At the ML-r2SCAN level, the (12-1) face of CuGaMg2 (#11) shows an electron work function of 3.9 eV.

According to ML-r²SCAN+rVV10, amorphous W63Se26Si11 (remark: a learned potential made the glass) has a density (d) of 13.1 g/cm³.

At the ML-r2SCAN level, amorphous Fe65Cu20B15 (remark: a learned potential made the glass) shows a density (d) of 7.6 g/cm³.

According to ML-r²SCANh, Ag2S4SiZn (#82) has a static k value of 8.

At the ML-r²SCAN+rVV10 level, Fm-3m ScS(100) on a P4/mmm TlAlF4(001) substrate (remark: this method failed a lab check) shows an ideal work of separation of 0.3 J m⁻².

At the ML-r²SCAN+U level, Cr3GaNa4O8 (#166) shows a hole mass of 6 mₑ.

According to ML-r2SCAN, NbB2 on InGaAs2(001) has an interfacial energy γ of 1.4 J m⁻².

According to ML-HSE06, a vacancy on the oxygen sublattice in K2O2Sr (#60) (remark: further charges may be stable) has a (0/+) thermodynamic transition level above the valence band edge of 3.0 eV.

According to ML-r²SCAN+rVV10, monolayer TiS3 on TiN(110) has an ideal work of separation (unrelaxed) of 2.7 J m⁻².

At the ML-r²SCAN+rVV10 level, bilayer VI2 (remark: this method failed a lab check) shows a W_sep of 0.21 J m⁻².

At the ML-r2SCAN level, amorphous Se65Sb25Sr10 (remark: a learned potential made the glass) shows a static dielectric constant of 22.

According to ML-r2SCAN, largely disordered LuPt on amorphous HfO2 (remark: a learned potential made the glass) has a work of separation W_sep without relaxation of 3.8 J m⁻².

At the ML-r2SCAN level, an amorphous SiO2–HfO2 dielectric stack whose Tb–Nb–O interlayer contains 10.9×10¹⁴ cations per square centimetre (50% Tb and 50% Nb) (remark: a learned potential made the glass; this method failed a lab check; the HfO2 is largely crystalline) shows a ΔVT of -0.19 V.

According to ML-HSE06 + spin-orbit coupling, the In0.4375Al0.3125Ga0.25As–GaAs heterointerface (substrate: Si0.5Ge0.5(001)) (remark: this method failed a lab check) has a VBO (In0.4375Al0.3125Ga0.25As relative to GaAs) of 0.0 eV.

According to ML-r²SCAN+rVV10 with HSE06 band edges, R3m ZrCl2(0001)/Pnma Sr2Sn(001) has a VBO (ZrCl2 relative to Sr2Sn) of -1.0 eV.

According to ML-r2SCAN, AgCoCuLa2 (#11) has a free-carrier plasma frequency of 2.3 eV.

At the ML model of an optimally tuned hybrid with spin-orbit coupling level, CdAl3PbAs5 (P1) shows an estimated band gap of 1.1 eV.

At the ML-r2SCAN level, Br8GaLi5 (#65) shows an estimated band gap of 3.1 eV.

According to ML-r2SCAN, V on InAlP2(001) has an interfacial energy γ of -0.3 J m⁻².

According to ML-r2SCAN, GdSi2 on Cd2SeTe(110) has an interfacial energy γ of -0.6 J m⁻².

At the ML-r²SCAN+rVV10 level, C8H12CoN2O4S (Pmc21) shows an electron effective mass m* of 22 mₑ.

At the ML-r2SCAN level, Rb2YReN4 (Pc) shows a hole mass of 4 mₑ.

According to ML-HSE06, LaGd2Cu3O9 (Ia-3) has an estimated band gap of 2.0 eV.

According to ML-r2SCAN, Ag2GaHf6 (#189) has an E_f of -0.1 eV per atom.